Predictions of a model fitted to DFT for materials that may not exist (not first-principles results)

When interstitial H (Hᵢ) in hafnium(IV) silicate [I4₁/a] is calculated with an ML model of the study of a defect (r²SCAN, against HSE06's band edges) (remark: further charges may be stable), the defect's formation energy in mid-gap, under the growth that favours it is 1.84 eV.

We ran ML-r²SCAN with HSE06 band edges on a Mg dopant on an In site (MgIn) in InPS₄ [I4̄] (Δμ at the growth limit of lowest defect ΔHf) (remark: further charges may be stable) and found that its formation energy with Fermi level in mid gap is 0.17 eV.

We ran ML-r²SCAN with HSE06 band edges on a Co dopant on a Sc site (CoSc) in Sc₃YO₆ [P2₁/m] (Δμ at the growth limit of lowest defect ΔHf) (remark: further charges may be stable) and found that its formation energy with Fermi level in mid gap is 0.62 eV.

We ran ML-r²SCAN+rVV10 with HSE06 band edges on the Te vacancy (VTe) in ordered CdTe₀.₂₅Se₀.₇₅ [R3m] (Δμ at the growth limit of lowest defect ΔHf) (remark: further charges may be stable) and found that its formation energy with Fermi level in mid gap is 0.87 eV.

We ran ML-r²SCAN+rVV10 with HSE06 band edges on S on the W site (SW) in Si₂W₇Se₁₀S₁₇ [Pmmn] (Δμ at the growth limit of lowest defect ΔHf) (remark: further charges may be stable) and found that its formation energy with Fermi level in mid gap is 2.53 eV.

When a P dopant on a S site (PS) in ordered SrSe₀.₅S₀.₅ [R3̄m] (Δμ at the growth limit of lowest defect ΔHf) is calculated with ML-r²SCAN+rVV10 with HSE06 band edges (remark: further charges may be stable), the formation energy with Fermi level in mid gap is 0.72 eV.

We ran ML-r²SCAN with HSE06 band edges on Al on Hf's site in Sr4Hf3SnO12 [P-1] (in the growth that favours it most) (remark: further charges may be stable) and found that its formation energy with Fermi level in mid gap is 0.04 eV.

We ran ML-r²SCAN with HSE06 band edges on the O vacancy (VO) in strontium metaborate [Fd3̄m] (Δμ at the growth limit of lowest defect ΔHf) (remark: further charges may be stable) and found that its formation energy with Fermi level in mid gap is 1.52 eV.